Formula & Symmetry & System & Theory & Remark & Result \\
\hline
PtIrZrMg & F$\bar{4}$3m & - & ML-r²SCAN & - & predicted band gap 0.0 eV \\
Cu$_3$CsSe$_3$(10$\bar{1}$2) surface & P6$_3$/mcm & - & ML-r2SCAN+rVV10 & - & work function 4.5 eV \\
InSe monolayer/Mo(110) & - & - & ML-r2SCAN+rVV10 with HSE06 band edges & this method failed a lab check & electron barrier 1.0 eV \\
IrSbTe & P2$_1$3 & substitutional bromine impurity at the tellurium site (BrTe) & ML-r2SCAN with HSE06 band edges & further charges may be stable & transition level above valence band (+1/0) 1.2 eV \\
SnCd$_2$SiP$_4$ & I$\bar{4}$ & 300 K & ML-r²SCAN & - & isotopically pure lattice thermal conductivity 13 W/(m K) \\
W–Hf–Zn–O glass (20.3 at.% W, 3.6 at.% Hf, 3.9 at.% Zn and 72.1 at.% O) & - & - & ML-r²SCAN & a learned potential made the glass & static dielectric constant 11 \\
Cu(001) on LaPO4(010) (monazite structure) & - & - & ML-r2SCAN+rVV10 with HSE06 band edges & - & electron barrier 3.4 eV \\
erbium oxyselenide & P$\bar{3}$m1 & erbium vacancy (VEr) & ML-HSE & further charges may be stable; 4f levels left out & transition level above valence band (0/-1) 0.3 eV \\